Machine-learning estimates, not calculations

{"formula": "Fm-3m NbN(100) on R-3m Bi(01-12)", "xc": "ML-predicted r2SCAN+rVV10", "work of separation [J/m²]": 0.98}